Estimated by a model fitted to DFT

Calculations on interstitial Ti with charge +4 in 4H-SiC with ML-r2SCAN yield a diffusion barrier of 2.54 eV.